Values estimated by a neural network for real and hypothetical materials (not first-principles results).

Compound & Symmetry & Case & Functional & Remark & ε(0/−1) − E_v [eV] \\
\hline
Tb4N2Te3 & No. 52 & Sc_Te center & ML-r2SCAN with HSE06 band edges & further charges may be stable; 4f levels left out & 1.60 \\
CuBS2 & No. 122 & Be_B center & ML-HSE06 hybrid DFT & further charges may be stable & 0.09 \\
CaTa2O6 & No. 136 & W_Ta center & ML-r2SCAN with HSE06 band edges & further charges may be stable & 3.93 \\
ScTaO4 & No. 13 & N_O center & ML-r2SCAN with HSE06 band edges & further charges may be stable & 2.14 \\
Ag2BAlSe4 & No. 82 & Ag_B center & ML-HSE06 hybrid DFT & further charges may be stable & 0.57 \\
KCuS & Pnma & N on S's site & ML-HSE06 hybrid DFT & further charges may be stable & 1.94 \\
Cs4Rb2HgGeTe6 & P-4 & Te vacancy & ML-HSE06 hybrid DFT & further charges may be stable & 1.55 \\
MoN2 & P63/mmc & N vacancy & ML-DD-RSH-CAM & further charges may be stable & 0.59 \\
La2O3 & C2/m & N on O's site & ML-r2SCAN with HSE06 band edges & further charges may be stable & 2.06 \\
monoclinic BaSi2O5 & - & Nb_Si center & ML-r2SCAN with HSE06 band edges & further charges may be stable & 5.49 \\
Ba3W2O9 & R-3c & W vacancy & ML-r2SCAN with HSE06 band edges & further charges may be stable & 2.19 \\
ordered Sc0.25Ga0.75N & No. 8 & Ta_Sc center & ML-DD-RSH-CAM & further charges may be stable & 4.11 \\
CdSn2O5 & No. 63 & Cd_Sn center & ML-r2SCAN with HSE06 band edges & further charges may be stable & 1.06 \\
YSc3O6 & No. 11 & B_O center & ML-r2SCAN with HSE06 band edges & further charges may be stable & 3.31 \\
ordered Ga0.75Al0.25N & No. 8 & Mg_Al center & ML-r2SCAN with HSE06 band edges & further charges may be stable & 0.50 \\
Rb3NaCr2O8 & No. 164 & Na_Cr center & ML-r2SCAN with HSE06 band edges & further charges may be stable & 3.09 \\
Os3As2S4 & No. 14 & N_S center & ML-DD-RSH-CAM & further charges may be stable & 0.35 \\
AgHgSeBr & No. 51 & Se_Br center & ML-r2SCAN+rVV10 with HSE06 band edges & further charges may be stable & 0.67 \\
HoOF & No. 129 & V_O center & ML-DD-RSH-CAM & further charges may be stable; 4f levels left out & 7.32 \\
Ba3MgTa2O9 & P-3m1 & Fe on Mg's site & ML-r2SCAN with HSE06 band edges & further charges may be stable & 4.44 \\
La2Y2Ga3FeO12 & I-4 & Ga vacancy & ML-r2SCAN with HSE06 band edges & further charges may be stable & 1.32 \\
InGaO3 & No. 148 & Mg_In center & ML-DD-RSH-CAM & further charges may be stable & 1.87 \\
CsK2MgTiBr9 & P-1 & Na on Mg's site & ML-r2SCAN with HSE06 band edges & further charges may be stable & 0.94 \\
Mg2(BO3)F & No. 62 & C_O center & ML-HSE06 hybrid DFT & further charges may be stable & 3.33 \\
ordered Cd0.5Zn0.5Se & No. 31 & Sb_Se center & ML-r2SCAN+rVV10 with HSE06 band edges & further charges may be stable & 0.84 \\
SrSiO3 & Pm-3m & Li on Sr's site & ML-HSE06 hybrid DFT & further charges may be stable & 0.16 \\
BaMg2Bi2 & No. 164 & Li_Mg center & ML-r2SCAN+rVV10 with HSE06 band edges & further charges may be stable & 0.01 \\
KSb & No. 14 & C_Sb center & ML-HSE06 hybrid DFT & further charges may be stable & 1.03 \\
Ba3Sc2GaP5 & No. 1 & Ga_P center & ML-HSE06 hybrid DFT & further charges may be stable & 0.91 \\
MgCdTe2 & Pmn21 & Mn on Mg's site & ML-HSE06 hybrid DFT & further charges may be stable & 2.42 \\
Na3ScF6 & No. 14 & S_F center & ML-HSE06 hybrid DFT & further charges may be stable & 5.04 \\
ZnSi2O5 & No. 14 & Zn_i center & ML-r2SCAN with HSE06 band edges & further charges may be stable & 5.40 \\